Ta$_{2}$VO$_{7}$ in Pnna was studied in ML-r²SCAN+U, where its predicted band gap equals 1.07 eV. Zn$_{3}$Cu$_{5}$Ag$_{10}$Au$_{2}$ in P4mm was studied in ML-r²SCAN, where its predicted band gap equals 0.00 eV. The (111) surface of Mn3Ru in Pm-3m was studied in ML-RPBE, where its adsorption energy of H by RPBE equals -0.60 eV. La3Bi5O8I8 in P1 was studied in ML-r²SCAN, where its mean lattice thermal conductivity with one isotope of each element at 300 K by the Boltzmann equation in r2SCAN equals 1.26 W/(m K). A (116)-oriented surface of Ti$_{4}$ZnSi$_{7}$ in I-4m2 was studied in ML-RPBE, where its adsorption energy of O by RPBE equals -1.51 eV. Within ML-HSE06, a (100)-oriented surface of Ba$_{2}$TiVCl$_{8}$O$_{2}$ in Fdd2 (from the bulk band edges) is found to have an ionization energy of 7.68 eV. non-crystalline Ge$_{31}$As$_{12}$Te$_{57}$ was studied in ML-r²SCAN with HSE06's shift (remark: a learned potential made the glass; this method failed a lab check), where its predicted Tauc gap equals 0.53 eV. Ca3YSc6Os2O5 in P21/c was studied in ML-r²SCAN, where its phonon-limited resistivity at 300 K equals 88 μΩ cm. Ba$_{2}$ZrO$_{4}$ in Pbam (300 K) was studied in ML-r²SCAN, where its isotopically pure lattice thermal conductivity equals 3.5 W/(m K). the junction between SrHfO$_{3}$ and SrSn$_{0.25}$Ti$_{0.75}$O$_{3}$ grown on NdScO$_{3}$(001) was studied in an ML model of a dielectric-dependent hybrid + SOC (remark: this method failed a lab check), where its electron barrier from the first layer into the second equals -2.14 eV. Al$_{3}$V/a-HfO$_{2}$ was studied in ML-r²SCAN (remark: a learned potential made the glass), where its unrelaxed work of separation equals 1.88 J/m². Within ML-DD-RSH-CAM, the point defect V$_{As}$ in boron arsenide in F-43m (remark: further charges may be stable) is found to have a transition level above valence band (0/-1) of 0.88 eV. A (105)-oriented surface of Ti$_{3}$OLa in Imm2 was studied in ML-LDA, where its surface energy equals 1.62 J/m². Ti$_{2}$NiPdPt$_{2}$Al$_{2}$ in P-4m2 was studied in ML-r²SCAN, where its plasma frequency equals 3.98 eV. Within ML-r²SCAN+rVV10, Ag$_{2}$CdCl$_{4}$ in I-42m is found to have a bulk modulus of 22.8 GPa. Hf$_{5}$C$_{3}$ in P6$_{3}$/mmc was studied in ML-r²SCAN, where its formation energy equals -0.83 eV per atom. ThAuAl$_{2}$ in R-3 was studied in ML-r²SCAN, where its predicted band gap equals 0.00 eV. Within an ML model of a dielectric-dependent hybrid + SOC, the junction between PbHfO$_{3}$ and SrTiO$_{3}$ grown on LaInO$_{3}$(001) (remark: this method failed a lab check) is found to have a hole barrier from the first layer into the second of 0.37 eV. Within ML-r²SCAN, SrBi$_{4}$B$_{4}$Se$_{2}$O$_{11}$ in Cmm2 is found to have an electron effective mass of 0.50 electron masses. Within ML-r²SCANh, KRb3Zn12O14 in R32, rhombohedral (remark: without LO-TO splitting) is found to have a highest zone-center phonon of 656 cm⁻¹. Within ML-r²SCAN+rVV10, Pmn21 Cu2CdSiSe4(010) on Fm-3m ScSb(100) (remark: this method failed a lab check) is found to have a work of separation of 0.55 J/m². Within ML-r²SCAN+rVV10, KAl$_{2}$Hf$_{4}$Te$_{3}$ in P-3 is found to have a formation energy of -0.69 eV per atom. the AlN (10−10)–Pd (001) interface was studied in ML-r²SCAN+rVV10 with HSE06 band edges, where its electron barrier equals 3.61 eV. Within ML-r²SCAN, Ca2CdHgO4 in Cccm (at 300 K) is found to have an isotopically pure lattice thermal conductivity of 7.8 W/(m K).